Neural-network predictions (not calculations).

crystal & space group & system & method & remark & result \\
\hline
orthorhombic Cd1 In3 Rb4 Sb1 Te6 & #36 & - & ML-G0W0 with spin-orbit coupling & - & predicted band gap 1.59 eV \\
tetragonal La-Sc-Zn compound LaScZn2 & #123 & - & ML-r2SCAN & - & formation energy -0.32 eV/atom \\
Mg5P2O2 & Ima2 & P vacancy & ML-HSE06 & further charges may be stable & transition level above valence band (+1/0) 2.25 eV \\
half-Heusler DyNiSb & - & - & ML-r2SCAN & - & static dielectric constant 19.9 \\
orthorhombic Cd2 In1 Li1 S2 Se2 & #26 & - & ML-r2SCAN and r2SCAN+rVV10 & - & electronic permittivity 5.43 \\
titanium dioxide (001) (anatase structure)/hafnium(0001) interface & - & - & ML-r2SCAN+rVV10 with HSE06 band edges & - & electron barrier -0.02 eV \\
monoclinic thallium lanthanum sulfide (TlLaS2) & #14 & - & ML-HSE06 & - & formation energy -1.64 eV/atom \\
NiB & Pnma & neutral B vacancy, B-rich & ML-r2SCAN & - & formation energy 0.13 eV \\
Pb2CrOsO6 & R-3 & (3-2-12) surface & ML-r2SCAN & - & ionization energy 4.48 eV \\
tetragonal Hg2 Pd2 Te1 Th1 & #123 & - & ML-HSE06 & - & predicted band gap 0.00 eV \\
Pnma HfSi(001) on P63mc BeO(10-10) & - & - & ML-r2SCAN+rVV10 & this method failed a lab check & work of separation 0.96 J/m² \\
amorphous SiO2/HfO2 with an oxide layer of 50% Be and 50% Ho & - & - & ML-r2SCAN & a learned potential made the glass; this method failed a lab check; the HfO2 is largely crystalline & threshold shift -0.183 V \\
cubic Ge1 Sc2 Se4 & #227 & Mg atom occupying a Sc lattice site & ML-HSE06 & further charges may be stable & transition level above valence band (0/-1) 0.01 eV \\
P42/mnm NiF2(110) on Ibam SiS2(110) & - & - & ML-r2SCAN+rVV10 with HSE06 band edges & - & valence offset (film less substrate) -2.06 eV \\
Mg4Nb2O9(0001)/molybdenum diselenide (0001) stack & - & - & ML-r2SCAN+rVV10 with HSE06 band edges & - & valence offset (film less substrate) -0.87 eV \\
cubic Ti-Tc-Ni compound Ti8Tc3Ni5 & #221 & (111) facet & ML-r2SCAN & - & surface energy 2.43 J/m2 \\
triclinic B3 Cr2 Fe1 O24 P6 & #1 & - & ML-r2SCAN+U & - & mean electron effective mass 27.1 m_e \\
orthorhombic As2 Ca2 S7 & #74 & As self-interstitial & ML-DD-RSH-CAM & further charges may be stable & transition level above valence band (+1/0) 1.60 eV \\
SiH2S & Amm2 & H and Si on each other's sites, charge: 0 & ML-r2SCAN & - & energy to exchange two nearby atoms 2.75 eV \\
amorphous La65Zr26Sb9 oxide & - & - & ML-r2SCAN+rVV10 & a learned potential made the glass & formation energy -3.53 eV/atom \\
NaMgAl3 & I-4m2 & - & ML-r2SCAN & - & bulk modulus 45.8 GPa \\
Ba2ZnSb2(011)/GeAsSe(001) stack & - & - & ML-r2SCAN+rVV10 with HSE06 band edges & - & valence offset (film less substrate) 1.63 eV \\
triclinic K3 Li1 O7 P2 & #1 & - & ML-r2SCAN & - & electronic permittivity by r2SCAN 2.29 \\
melt-quenched amorphous Hf59H41 (2.146 g/cc) & - & - & ML-r2SCAN+rVV10 & a learned potential made the glass & Young's modulus 119 GPa \\